Surrogate-model predictions

Compound & Theory & Remark & Result \\
\hline
trigonal Pr2O2S(0001) with a hexagonal NiAs(10-10) overlayer & estimated r2SCAN+rVV10 & this method failed a lab check: work of separation & ideal work of separation (W_sep) 0.73 J/m2 \\
orthorhombic InPO4(011) with a cubic Fe4N(100) overlayer & estimated r2SCAN+rVV10 & this method failed a lab check: work of separation & ideal work of separation (W_sep) 2.27 J/m2 \\
spinel Mg2GeO4(111) with an orthorhombic RuP2(010) overlayer & estimated r2SCAN+rVV10 & - & ideal work of separation (W_sep) 2.13 J/m2 \\
TiAl(101)/CoO-terminated PtCoO2(01−11) (delafossite structure) interface & estimated r2SCAN+rVV10 & this method has passed no lab check, and failed one on pairs that react & separation work 3.73 J/m2 \\
hexagonal NiSb(0001) with a monoclinic TaSe3(10-1) overlayer & estimated r2SCAN+rVV10 & - & ideal work of separation (W_sep) 1.31 J/m2 \\
cubic CdS(110) with a PbFCl-type NdOCl(001) overlayer & estimated r2SCAN+rVV10 & - & ideal work of separation (W_sep) 0.4 J/m2 \\
bcc W(100) with a cubic LaNi2(100) overlayer & estimated r2SCAN+rVV10 & - & ideal work of separation (W_sep) 4.01 J/m2 \\
tetragonal ZrO2(100) with a cubic LaSn3(100) overlayer & estimated r2SCAN+rVV10 & this method failed a lab check: work of separation & ideal work of separation (W_sep) 1.08 J/m2 \\
Mg(0001) on WO2(100) (tugarinovite structure) & estimated r2SCAN+rVV10 & this method has passed no lab check, and failed one on pairs that react & separation work 1.53 J/m2 \\
Cmc21 WP2(010) on P6/mmm TiB2(0001) & estimated r2SCAN+rVV10 & - & ideal work of separation (W_sep) 4.15 J/m2 \\
tetragonal Cu2ZnGeS4(001) with a rock-salt MgO(100) overlayer & estimated r2SCAN+rVV10 & - & ideal work of separation (W_sep) 0.51 J/m2 \\
fcc Cu(110) with a hexagonal Nb5N6(10-12) overlayer & estimated r2SCAN+rVV10 & - & ideal work of separation (W_sep) 2.5 J/m2 \\